- amorphous Si53B39La8 oxynitride with 5% N: ML-DFT-r2SCAN (remark: a learned potential made the glass) total dielectric constant (electronic + ionic) 5.2
- amorphous Sb74S15Se11: ML-DFT-r2SCAN (remark: a learned potential made the glass) total dielectric constant (electronic + ionic) 40
- melt-quenched amorphous Si0.68La0.22W0.1O0.648N0.895: ML-DFT-r2SCAN (remark: a learned potential made the glass) total dielectric constant (electronic + ionic) 13
- melt-quenched amorphous Ag18C14Te40Se28 (at.%): ML-DFT-r2SCAN (remark: a learned potential made the glass) total dielectric constant (electronic + ionic) 27
- melt-quenched amorphous Si20Sb13P67 (at.%): ML-DFT-r2SCAN (remark: a learned potential made the glass) total dielectric constant (electronic + ionic) 13
- melt-quenched amorphous (GeO2)0.701(In2O3)0.299: ML-DFT-r2SCAN (remark: a learned potential made the glass) total dielectric constant (electronic + ionic) 12
- melt-quenched amorphous Ge13As41S46 (at.%): ML-DFT-r2SCAN (remark: a learned potential made the glass) total dielectric constant (electronic + ionic) 9
- amorphous Ti87W13 oxide: ML-DFT-r2SCAN (remark: a learned potential made the glass) total dielectric constant (electronic + ionic) 28